Estimates, from a fitted model

# ML-estimated thermal conductivity κ [W m⁻¹ K⁻¹]; ML-estimated volume per atom [Å³]
HfCr5As3 | 2.9 14.55
Sr0.9Ba0.1CdB2O5 | 2.3 12.21
Sr2Ga4GeS10 | 1.0 22.6
Nb0.76Sn0.24S2 | 2.0 20.4
ZrTl2Se3 | 0.62 27.7
LiO3Br | 1.4 13.27
cubic Zn0.84Be0.04Sr0.084Mg0.036Se (#216) | 2.2 23.2
K3AlInSbP2 | 1.3 30.0
orthorhombic CdZrS3 (#62) | 1.4 21.8
Mg2AgAlS4 | 1.4 21.8
CdAl1.982B0.018O4 | 5.8 10.48
tetragonal CoBiPbS3Cl (#129) | 0.68 23.1
Tl2Sn2Se5 | 0.62 29.0
HoSiSb | 15 22.8
Hf5As3Se | 5.7 18.85
SrMg(CO3)2 | 3.1 11.31